Estimates for ideal, clean interfaces

{"formula": "LaNbO4(110) (C2/c) covered by BN(0001) (P63/mmc)", "xc": "surrogate r2SCAN+rVV10", "work of separation per unit area [J/m^2]": 0.38}
{"formula": "Cmcm YGe(001) on P-6m2 WN(0001)", "xc": "surrogate r2SCAN+rVV10", "work of separation per unit area [J/m^2]": 3.44}
{"formula": "ZrC(100) (Fm-3m) covered by AuSn4(010) (Ccce)", "xc": "surrogate r2SCAN+rVV10", "work of separation per unit area [J/m^2]": 1.77}
{"formula": "SrRuO3(100) (Pnma) covered by CoPt(001) (P4/mmm)", "xc": "surrogate r2SCAN+rVV10", "work of separation per unit area [J/m^2]": 2.56}
{"formula": "NaH(100) (Fm-3m) covered by FeNi3(100) (Pm-3m)", "xc": "surrogate r2SCAN+rVV10", "remark": "this method failed a lab check: work of separation", "work of separation per unit area [J/m^2]": 1.37}
{"formula": "Na(110) (Im-3m) covered by HoRh(111) (Pm-3m)", "xc": "surrogate r2SCAN+rVV10", "work of separation per unit area [J/m^2]": 1.27}
{"formula": "ThRh3(110) (Pm-3m) covered by HfGe2(010) (Cmcm)", "xc": "surrogate r2SCAN+rVV10", "work of separation per unit area [J/m^2]": 4.17}
{"formula": "BaMg2Sb2(10-11) (P-3m1) covered by In(110) (I4/mmm)", "xc": "surrogate r2SCAN+rVV10", "remark": "this method failed a lab check: work of separation", "work of separation per unit area [J/m^2]": 0.63}
{"formula": "AlPO4(10−12) covered by CuAu(101)", "xc": "surrogate r2SCAN+rVV10", "remark": "this method failed a lab check: a work of adhesion's change between two substrates", "interface separation energy [J/m^2]": 0.58}
{"formula": "V-terminated V3Si(111) covered by Zr(0001)", "xc": "surrogate r2SCAN+rVV10", "remark": "this method has passed no lab check, and failed one on pairs that react", "interface separation energy [J/m^2]": 4.1}
{"formula": "VN(100) (Fm-3m) covered by Ni2B(110) (I4/mcm)", "xc": "surrogate r2SCAN+rVV10", "work of separation per unit area [J/m^2]": 2.78}
{"formula": "Ti3O(0001) (P-31c) covered by Ta3AlC2(0001) (P63/mmc)", "xc": "surrogate r2SCAN+rVV10", "work of separation per unit area [J/m^2]": 5.64}
{"formula": "TaN(100) (Fm-3m) covered by YSi(010) (Cmcm)", "xc": "surrogate r2SCAN+rVV10", "work of separation per unit area [J/m^2]": 1.65}
{"formula": "R-3 ZnPdF6(01-12) on R-3c InBO3(10-11)", "xc": "surrogate r2SCAN+rVV10", "work of separation per unit area [J/m^2]": 0.87}
{"formula": "PaN(100) (Fm-3m) covered by V(100) (Im-3m)", "xc": "surrogate r2SCAN+rVV10", "work of separation per unit area [J/m^2]": 3.39}
{"formula": "YCu5(11-21) (P6/mmm) covered by NdCd(111) (Pm-3m)", "xc": "surrogate r2SCAN+rVV10", "work of separation per unit area [J/m^2]": 2.43}
{"formula": "Y(0001) on RuSi(110) (caesium chloride structure)", "xc": "surrogate r2SCAN+rVV10", "remark": "this method has passed no lab check, and failed one on pairs that react", "interface separation energy [J/m^2]": 3.12}
{"formula": "AlN(10−10) covered by La(001)", "xc": "surrogate r2SCAN+rVV10", "remark": "this method failed its lab check", "interface separation energy [J/m^2]": 2.15}
{"formula": "CaSnF6(01-12) (R-3) covered by SnF3(111) (Fm-3m)", "xc": "surrogate r2SCAN+rVV10", "work of separation per unit area [J/m^2]": 0.32}
{"formula": "IrSi(011) covered by CuAu(101)", "xc": "surrogate r2SCAN+rVV10", "remark": "this method has passed no lab check, and failed one on pairs that react", "interface separation energy [J/m^2]": 2.57}
{"formula": "Fm-3m ThGe(100) on C2/m BaBiO3(111)", "xc": "surrogate r2SCAN+rVV10", "remark": "this method failed a lab check: work of separation", "work of separation per unit area [J/m^2]": 2.85}
{"formula": "Ba2OTe(001) (P4/nmm) covered by SrO(100) (Fm-3m)", "xc": "surrogate r2SCAN+rVV10", "work of separation per unit area [J/m^2]": 0.38}
{"formula": "P4/mmm K2PdCl4(001) on Fd-3m ZnAl2S4(100)", "xc": "surrogate r2SCAN+rVV10", "work of separation per unit area [J/m^2]": 0.3}
{"formula": "Ag2O3(010) (Fdd2) covered by Fe(100) (Im-3m)", "xc": "surrogate r2SCAN+rVV10", "remark": "this method failed a lab check: work of separation", "work of separation per unit area [J/m^2]": 6}
{"formula": "ZrTe3(001) (P21/m) covered by LaTe(100) (Fm-3m)", "xc": "surrogate r2SCAN+rVV10", "work of separation per unit area [J/m^2]": 1.21}
{"formula": "RuSe2(100) (Pa-3) covered by TaN(100) (Fm-3m)", "xc": "surrogate r2SCAN+rVV10", "remark": "this method failed a lab check: work of separation", "work of separation per unit area [J/m^2]": 2.06}
{"formula": "Si3Ge(210) (P-4m2) [diamond structure (310)] covered by TaSb2(001) (C2/m)", "xc": "surrogate r2SCAN+rVV10", "remark": "this method failed a lab check: work of separation", "work of separation per unit area [J/m^2]": 2.65}
{"formula": "P63/mmc La(0001) on Fm-3m InTe(111)", "xc": "surrogate r2SCAN+rVV10", "work of separation per unit area [J/m^2]": 2.01}
{"formula": "BaH2(001) (Pnma) covered by Ac2O3(0001) (P-3m1)", "xc": "surrogate r2SCAN+rVV10", "work of separation per unit area [J/m^2]": 0.84}
{"formula": "Fm-3m Rh(110) on Pm-3m Ti3AlC(111)", "xc": "surrogate r2SCAN+rVV10", "work of separation per unit area [J/m^2]": 5.89}
{"formula": "ReO3(110) covered by Ni(001)", "xc": "surrogate r2SCAN+rVV10", "remark": "this method has passed no lab check, and failed one on pairs that react", "interface separation energy [J/m^2]": 1.38}
{"formula": "HfN(100) (Fm-3m) covered by TbTe(100) (Fm-3m)", "xc": "surrogate r2SCAN+rVV10", "work of separation per unit area [J/m^2]": 1.18}